Crystal, Symmetry, System, Method, Remark, Result
HfGe2O6, P-31m, (11-22) surface, ML-r²SCAN, -, γ_surf 1.48 J m-2
rhombohedral RbIO3(11-20)/cubic ErNiSb(110) heterojunction, -, -, ML-r2SCAN+rVV10 with HSE06 band edges, 4f levels left out, band offset VBM(RbIO3) − VBM(ErNiSb) -2.89 eV
MgO9Sc4Sr2, Cmcm, -, ML-PBE0, -, static dielectric constant κ 20.3
FeGa2InRh2, P-3m1, -, ML-r²SCAN, -, plasma frequency ω_p 3.51 eV
AlNiPt, P-62m, "Pt/Al site exchange, charge: 0", ML-r²SCAN, -, energy required to interchange two atoms on nearby lattice sites 1.39 eV
"SiO2/HfO2 (amorphous, oxide dipole layer with Ag/Lu = 75/25)", -, -, ML-r²SCAN, a learned potential made the glass; this method failed a lab check; the HfO2 is largely crystalline, ΔV_T -0.870 V
Li4CaSi2S2, P-3m1, -, ML-HSE, -, ε_∞ 6.29
CdGeSeTe, P3m1, (10-11) surface, ML-r2SCAN+rVV10, -, γ_surf 0.40 J m-2